| formula | space group | case | theory | remark | transition level ε(+/0) measured from the VBM [eV] |
|---|---|---|---|---|---|
| Ga3GeSbAs2 | No. 44 | Vac_As defect | ML-HSE | further charges may be stable | 0.3 |
| BaMg2Bi2 | No. 164 | Bi-site vanadium | ML-r2SCAN+rVV10 with HSE06 band edges | further charges may be stable | 0.0 |
| Sr5Ge2N6 | No. 15 | Zr_Sr defect | ML-HSE | further charges may be stable | 2.5 |
| Al2O3 | R-3c | C on O's site | ML-DD-RSH-CAM | further charges may be stable | 4.2 |
| Sm2HfO5 | No. 63 | Hf_i defect | ML-r2SCAN with HSE06 band edges | further charges may be stable; 4f levels left out | 4.9 |
| La4Zr3O12 | No. 1 | I_O defect | ML-HSE | further charges may be stable | 4.3 |
| BiN | No. 186 | N_i defect | ML-r²SCAN | further charges may be stable | 0.5 |
| BaBi2B4O10 | No. 14 | Bi_Ba defect | ML-HSE | further charges may be stable | 3.0 |
| Ca5SeS4 | No. 12 | Pt_S defect | ML-HSE | further charges may be stable | 0.9 |
| Ga(BrO3)3 | No. 173 | O_i defect | ML-DD-RSH-CAM | further charges may be stable | 3.2 |
| Cd4Al6PoO12 | No. 217 | O_i defect | ML-HSE | further charges may be stable | 0.8 |
| Sn2(CN2)N2 | Aea2 | N on Sn's site | ML-HSE | further charges may be stable | 1.0 |
| Zr3Sn2Se8 | No. 12 | Cu_i defect | ML-DD-RSH-CAM | further charges may be stable | 0.9 |
| Ca8Ge7SiO24 | No. 56 | N_O defect | ML-r2SCAN with HSE06 band edges | further charges may be stable | 0.8 |
| Rb2S | No. 225 | Rb_i defect | ML-r2SCAN with HSE06 band edges | further charges may be stable | 2.9 |
| PdSeO3 | No. 11 | Cl_O defect | ML-r2SCAN+rVV10 with HSE06 band edges | further charges may be stable | 1.2 |
| Sr3WO6 | No. 14 | Cl_O defect | ML-HSE | further charges may be stable | 3.8 |
| CdAlPS | R3m | P vacancy | ML-HSE | further charges may be stable | 1.7 |
| Mg2SiS4 | No. 62 | Vac_S defect | ML-DD-RSH-CAM | further charges may be stable | 2.2 |
| CaTiSiO5 | No. 15 | La_Ca defect | ML-HSE | further charges may be stable | 4.1 |
| In2SnSe | No. 122 | Sn_In defect | ML-r2SCAN+rVV10 with HSE06 band edges | further charges may be stable | 0.3 |
| CaScAgTe3 | No. 11 | Sc_Ca defect | ML-HSE | further charges may be stable | 0.9 |
| BaAl2O(BO3)2 | No. 155 | Be_B defect | ML-r2SCAN with HSE06 band edges | further charges may be stable | 0.7 |
| CaSc2TiO6 | No. 146 | Mn_Sc defect | ML-HSE | further charges may be stable | 2.5 |
| LaMg2GaO5 | No. 140 | Vac_O defect | ML-r2SCAN with HSE06 band edges | further charges may be stable | 3.6 |
| ZnO | No. 186 | Nd_Zn defect | ML-r2SCAN with HSE06 band edges | further charges may be stable; 4f levels left out | 2.5 |
| Rb4TlBi(IO3)10 | No. 5 | Vac_I defect | ML-r2SCAN with HSE06 band edges | further charges may be stable | 1.6 |
| BaWO4 | No. 14 | H_O defect | ML-HSE | further charges may be stable | 4.0 |
| Ca9Zn3B2N10 | No. 157 | Vac_N defect | ML-HSE | further charges may be stable | 1.6 |
| KNa3La4Te8 | No. 1 | Sb_Te defect | ML-HSE | further charges may be stable | 0.4 |
| Ag3GaS3 | No. 14 | F_S defect | ML-DD-RSH-CAM | further charges may be stable | 1.9 |
| AlTaO4 | No. 12 | C_Ta defect | ML-r2SCAN with HSE06 band edges | further charges may be stable | 1.3 |